Estimates from a network trained on simulations

crystal & space group & functional & largest atomic moment [μB] \\
\hline
orthorhombic Ca$_4$Co$_3$Cu & Pmm2, no. 25 & ML-DFT-r2SCAN & 1.7 \\